{"compound": "IrCa", "space_group": "Pnma, orthorhombic", "method": "ML-r2SCAN", "shear elastic modulus [GPa]": 35.1}